Task: estimate the ML-DFT-HSE06 result for CsUOSe2 (P21/m).
Answer: estimated band gap 2.51 eV

Q: What does ML-DFT-HSE06 give for Rb$_{4}$NiO$_{5}$ (No. 79)?
A: The estimated band gap is 2.42 eV.

Q: What does ML-DFT-HSE06 give for Bi2ScInO6 (P21/c)?
A: The estimated band gap is 4.04 eV.

Q: What does ML-HSEsol give for ordered BeSe$_{0.875}$S$_{0.125}$ (No. 186)?
A: The estimated band gap is 3.84 eV.

Task: estimate the ML-DFT-HSE06 result for Ba$_{3}$Y$_{3}$ScSe$_{8}$ (No. 166).
Answer: estimated band gap 0.00 eV

Q: What does ML-DFT-HSE06 give for Ni$_{5}$Ta$_{3}$O$_{12}$ (No. 161)?
A: The estimated band gap is 0.06 eV.

Task: estimate the ML-DFT-HSE06 result for KBa$_{2}$Mg$_{2}$F$_{9}$ (No. 160).
Answer: estimated band gap 9.37 eV

Task: estimate the ML-DFT-HSE06 result for Lu$_{2}$YAlO$_{6}$ (No. 14).
Answer: estimated band gap 6.79 eV